Crystal & Space group & Case & Method & Remark & Result \\
\hline
Ti$_{2}$AgZn$_{3}$ & R-3m, #166 & - & ML-r2SCAN meta-GGA & - & stiffness matrix element C$_{13}$ 75 GPa \\
Mn2Rh4SnGe & P4/mmm & - & ML-r2SCAN meta-GGA & - & interband part of Im ε(ω) at a photon energy of 0.5 eV 16.1 \\
MnAg2Al6 & P-62m & - & ML-r2SCAN meta-GGA & - & stiffness matrix element C$_{13}$ 65 GPa \\
Mn$_{3}$TiO$_{8}$ & P6$_{3}$mc, #186 & - & ML-r2SCAN+U shifted to the HSE06 gap & - & RI at 589 nm (polarization ⊥ c) 2.65 \\
NaScS$_{2}$ & P2$_{1}$/c, #14 & - & ML-r2SCAN meta-GGA & - & valence-band density-of-states effective mass 1.36 m_e \\
YAg$_{4}$B$_{2}$ & Cmmm, #65 & - & ML-r2SCAN meta-GGA & - & electronic DOS at the Fermi energy 0.324 per eV per atom \\
La$_{2}$MnSnSb$_{4}$Rh$_{5}$ & P-4m2, #115 & - & ML-r2SCAN meta-GGA & - & ρ·λ 23.5 ×10⁻¹⁶ Ω m² \\
MnCrF$_{7}$ & P2$_{1}$/c, #14 & absolute temperature 300 K & ML-r2SCAN+U & - & percentage contribution of tunneling to thermal conductivity 14.9 \\
NiFeAu & Cmcm, #63 & - & ML-r2SCAN meta-GGA & - & real permittivity ε′ at 633 nm -6.9 \\
C11H16O3 & C2221 & - & ML-HSE06 hybrid DFT & - & birefringence δ 0.055 \\
TaIn$_{12}$ & I4/mmm, #139 & - & ML-r2SCAN meta-GGA & probably metallic, and in good metals electrons carry most of the heat & theoretical minimum κ$_{L}$ 0.336 W m-1 K-1 \\
Y$_{4}$Cu$_{3}$Co & P4/mmm, #123 & - & ML-r2SCAN meta-GGA & - & current spin polarization 21 % \\
Rb$_{2}$MnCl$_{4}$ & I4/mmm, #139 & - & ML-HSE06 hybrid DFT & - & index of refraction 1.625 \\
AgMg$_{2}$AlTe$_{4}$ & I-42m, #121 & Al-on-Mg antisite, under the most favorable growth conditions for the defect & ML-r2SCAN+rVV10 with HSE06 band edges & further charges may be stable & defect formation energy of the -1 charge state for E$_{F}$ at the valence band edge 3.72 eV \\
Ag$_{2}$CoPbF$_{6}$ & P-1, #2 & - & ML-r2SCAN+U & - & band gap pressure coefficient -6 meV/GPa \\
LaMg(110)/AgTcO$_{4}$(112) & - & - & ML-r2SCAN+rVV10 with HSE06 band edges & this method failed a lab check & φ$_{Bp}$ 2.38 eV \\
TiGe$_{3}$P$_{2}$Se$_{4}$ & P3m1, #156 & - & ML-r2SCAN+rVV10 & - & stiffness matrix element C$_{33}$ 24 GPa \\
LaNbAl6 & P4/mmm & - & ML-r2SCAN meta-GGA & - & sound velocity v$_{T}$ (shear mode) 3.86 km/s \\
Na(110) on a litharge-structured PbO(001) substrate & - & - & ML-r2SCAN+rVV10 & this method failed a lab check & wetting angle θ 91 ° \\
GaScO$_{3}$ & P6$_{3}$cm, #185 & - & ML-HSE06 hybrid DFT & - & reflectance R (hν < E$_{g}$) 0.106 \\
Bi$_{2}$CaCoO$_{6}$ & P2$_{1}$/c, #14 & - & ML-r2SCAN+U & - & electronic DOS g(E$_{F}$) 0.300 per eV per atom \\
Sc2Pd2Pt & C2/m & - & ML-r2SCAN meta-GGA & - & electronic DOS at the Fermi energy 0.525 per eV per atom \\
RbHN₄O₄Br₆ & C2/c & - & ML-r2SCAN+rVV10 & - & Poisson's ratio σ 0.319 \\
Ag$_{2}$Li$_{2}$GeSe$_{4}$ & I-42m, #121 & - & ML-r2SCAN meta-GGA & - & square of the largest thickness-shear coupling factor k 2.8 % \\
CaCoAs2 & P4/nmm & - & ML-r2SCAN meta-GGA & - & ρ 5.46 g cm⁻³ \\
Hf$_{3}$Ag$_{3}$As$_{4}$ & I-43d, #220 & - & ML-r2SCAN meta-GGA & - & band gap E$_{g}$ neglecting spin-orbit coupling (r2SCAN) 0.43 eV \\
Fr$_{2}$PtI$_{6}$ & P-1, #2 & - & ML-r2SCAN+rVV10 & - & phonon free energy at 50 K 10.4 meV/atom \\
KNi$_{2}$S$_{2}$ & I4/mmm, #139 & - & ML-r2SCAN meta-GGA & - & minimum Drude plasma frequency over polarization directions 0.81 eV \\
USe₂Cl₂ & P1̄, no. 2 & - & ML-r2SCAN+rVV10 & - & energy advantage of parallel spin alignment over the best alternative arrangement -9 meV per magnetic atom \\
FeAgB & I4$_{1}$/amd, #141 & - & ML-r2SCAN meta-GGA & - & abs(P(E$_{F}$)) 0.5 % \\
In$_{3}$Ga$_{4}$P$_{4}$ & Immm, #71 & - & ML-r2SCAN meta-GGA & probably metallic, and in good metals electrons carry most of the heat & theoretical minimum κ$_{L}$ 0.590 W m-1 K-1 \\
Cs$_{3}$KLi$_{2}$H$_{6}$ & P-3m1, #164 & - & ML-r2SCAN shifted to the HSE06 gap & - & absorption threshold for vertical transitions at α = 10 μm⁻¹ 4.33 eV \\